Estimates for ideal, clean interfaces

Crystal; Theory; Remark; Work of separation [J/m²]
hexagonal PdTe(10-10) on a hexagonal Ti2InN(0001) substrate; surrogate r2SCAN+rVV10; -; 3.4
RuAl(110) coating on HfGeO4(001); surrogate r2SCAN+rVV10; this method failed a lab check: a work of adhesion's change between two substrates; 1.6
cubic Pb(111) on an orthorhombic Ti2Se(110) substrate; surrogate r2SCAN+rVV10; -; 2
cubic Ta(110) on a monoclinic La2Si2O7(011) substrate; surrogate r2SCAN+rVV10; this method failed a lab check: work of separation; 1
Fm-3m Pt(111) on P-3m1 Ba5Ta4O15(0001); surrogate r2SCAN+rVV10; this method failed a lab check: work of separation; 0.7
rhombohedral Sr2NBr(10-14) on an orthorhombic LaYO3(100) substrate; surrogate r2SCAN+rVV10; -; 0.8
orthorhombic NiB(111) on an orthorhombic CaAg(010) substrate; surrogate r2SCAN+rVV10; -; 2.1
I41/amd YSi2(103) on P4/mmm CoPt(101); surrogate r2SCAN+rVV10; -; 3.3
orthorhombic Pd2B(010) on an orthorhombic Sr2Ta2O7(010) substrate; surrogate r2SCAN+rVV10; this method failed a lab check: work of separation; 0.8
tetragonal GeO2(110) on a rhombohedral B6As(10-11) substrate; surrogate r2SCAN+rVV10; -; 1.8
trigonal TiTe2(0001) on a hexagonal Ni3N(0001) substrate; surrogate r2SCAN+rVV10; -; 1.7
orthorhombic Bi2GeO5(100) on an orthorhombic BaCO3(101) substrate; surrogate r2SCAN+rVV10; -; 0.8
orthorhombic Ga(001) on a monoclinic Ni3Sn4(20-1) substrate; surrogate r2SCAN+rVV10; -; 1.8
cubic FeRh(110) on a cubic Na(110) substrate; surrogate r2SCAN+rVV10; -; 1.4
hexagonal Ti2InN(0001) on a cubic Pd(111) substrate; surrogate r2SCAN+rVV10; -; 5.7
Sc(0001) on KCl(001) (rock salt structure); surrogate r2SCAN+rVV10; this method failed a lab check: a work of adhesion's change between two substrates; 0.5
Fd-3m ZnAl2O4(100) on F-43m CdS(100); surrogate r2SCAN+rVV10; -; 2.1
cubic HfB12(110) on a cubic AcH2(110) substrate; surrogate r2SCAN+rVV10; -; 2.2
Pb(001) coating on Ta2C(01−12); surrogate r2SCAN+rVV10; this method has passed no lab check, and failed one on pairs that react; 2.2
cubic Al(100) on a tetragonal ZrSiO4(100) substrate; surrogate r2SCAN+rVV10; this method failed a lab check: work of separation; 0.9
tetragonal HfH2(101) on a rhombohedral RbLuS2(0001) substrate; surrogate r2SCAN+rVV10; this method failed a lab check: work of separation; 0.2
cubic Ni(111) on a cubic YIr2(111) substrate; surrogate r2SCAN+rVV10; -; 3.5
cubic Cs(110) on a tetragonal W5Si3(101) substrate; surrogate r2SCAN+rVV10; -; 1
Pnnm In4Te3(010) on Fm-3m Li3Sb(110); surrogate r2SCAN+rVV10; -; 0.5
Im-3m Nb(110) on P63/mmc TiSe(10-10); surrogate r2SCAN+rVV10; -; 2.6
cubic TiC(100) on a tetragonal TiH2(101) substrate; surrogate r2SCAN+rVV10; -; 2.4
TiSi2(021) (Cmcm) on a cubic Ac(110) substrate; surrogate r2SCAN+rVV10; -; 2.3
cubic Nb(100) on a cubic CdS(110) substrate; surrogate r2SCAN+rVV10; this method failed a lab check: work of separation; 2.3
P4/mmm MnPt(001) on P4/mmm CoPt(100); surrogate r2SCAN+rVV10; -; 4.6
Y(0001) coating on BeO(11−20); surrogate r2SCAN+rVV10; this method failed a lab check: a work of adhesion's change between two substrates; 1.2
tetragonal TiAlN2(001) [rock salt (100)] on a tetragonal Ba2Nb5O9(001) substrate; surrogate r2SCAN+rVV10; -; 3.2
tetragonal SrO2(001) on a tetragonal HfO2(100) substrate; surrogate r2SCAN+rVV10; -; 1.4